At the ML-r²SCAN on a learned potential's paths level, migration of the Re vacancy in NbRe3Ni5Pt7 in Cmm2 (path: the easiest) shows a migration energy of 2.64 eV.